We used a machine-learned model to estimate what the named method would give for every value below; these are not calculations or measurements. Some random noise has been added.

Entry for substitutional Ga on the Si site at the interface that Si(001) forms with NbRh3 (relaxed from COD 1539040) (remark: an idealized interface): surrogate r2SCAN segregation energy per atom (most stable interface position minus a position inside the semiconductor) = -0.8 eV.
Evaluating the binding energy (cost of moving the two defects far apart, all species neutral) for B at a site normally held by Si and a substitutional Sc atom on neighbouring sites in silicon with surrogate HSE06 gives 1.1 eV.
The short answer is that the surrogate r2SCAN relaxed work of separation for Pd-ended PdCoO2(0001) (delafossite structure) covered first with S at an areal density of 12.5 nm^-2 and then with Au(111) (remark: not checked against measurements) is about 0.2 J/m2.
The neutral-pair binding energy (positive when the pair is more stable than its separate neutral parts) for a defect pair in bulk 2H-MoS2 with Hf at an interstitial site next to Si at a site normally held by S, according to surrogate HSE06, is 2.0 eV.
With the surrogate r2SCAN functional, the dopant segregation energy for Ti on Si(110) with an extra Zr atom between lattice sites at the interface (remark: an idealized interface) works out to -2.77 eV.
Q: What is the surrogate r2SCAN+rVV10 impurity-modified work of separation for the Ru(0001)/Si-ended La2SiO5(010) (X1 oxyorthosilicate structure) boundary decorated with 1/2 ML of O (remark: this method failed a lab check: a work of adhesion's change between two substrates)? A: about 0.88 J/m2.
If you need the incremental interstitial binding energy for an interstitial Ru atom attached to the Al4V complex in Ge (Fd-3m) (remark: all defects neutral), surrogate HSE06 gives about 2.41 eV.
With surrogate HSE06, the defect-pair binding energy for P occupying one Zn site adjacent to an interstitial Hf atom in ZnS (remark: all defects neutral) is about 4.3 eV.
Estimated pairing energy (isolated neutral defects minus neutral pair, positive if bound) for the Hf-on-In substitution directly beside Sb at a site normally held by As in InGaAs2 (P-4m2) (surrogate HSE06): 0.37 eV.
This section concerns the Hf interstitial paired with one Al atom in place of a host Ga atom at nearest-neighbour distance in zinc-blende GaSb, whose pair dissociation energy (energy needed to split the neutral pair into isolated neutral defects) in surrogate HSE06 is 0.4 eV.
We report the surrogate r2SCAN interfacial dopant segregation energy for the N-on-Si substitution placed at the Pd-on-Si(111) interface (remark: an idealized interface) as -2.5 eV.
The surrogate HSE06 pair dissociation energy (energy needed to split the neutral pair into isolated neutral defects) for the 1NN complex of the Na_Si substitutional defect with a vacant Si site in HfSiO4 (I41/amd) is 1.3 eV.
Method: surrogate r2SCAN; property: interface segregation energy; structure: an extra Ru atom between lattice sites at the boundary between SiGe(110) and a film of VGe2 (CrSi2 type) (remark: an idealized interface); value: -2.0 eV.
Going by surrogate HSE06, the pairing energy (isolated neutral defects minus neutral pair, positive if bound) for the 1NN complex of an interstitial Zr atom with one Nb atom in place of a host Ga atom in GaAs (F-43m) should be about 1.38 eV.
